Surrogate-model predictions

| Compound | Method | Remark | Work of separation [J/m²] |
|---|---|---|---|
| P63mc KSnAs(10-10) on Pbca PdSe2(001) | estimated r²SCAN+rVV10 | - | 0.7 |
| Fd-3m LaRu2(111) on Pnma Cr3C2(001) | estimated r²SCAN+rVV10 | - | 3 |
| ErMg (111) (Pm-3m) grown on TaBO4 (110) (I41/amd) | estimated r²SCAN+rVV10 | this method failed a lab check: work of separation | 2.6 |
| HfRu (111) (Pm-3m) grown on Ni2In3 (01-11) (P-3m1) | estimated r²SCAN+rVV10 | - | 3.5 |
| Sr3V2O8 (0001) (R-3m) grown on MgAl2O4 (111) (Fd-3m) | estimated r²SCAN+rVV10 | - | 2.6 |
| LaNi2 (110) (Fd-3m) grown on Al (111) (Fm-3m) | estimated r²SCAN+rVV10 | - | 2.7 |
| PbTe (100) (Fm-3m) grown on Ag2O (110) (Pn-3m) | estimated r²SCAN+rVV10 | - | 1.1 |
| Ru2Si (100) (Pnma) grown on Mg (10-10) (P63/mmc) | estimated r²SCAN+rVV10 | - | 3.4 |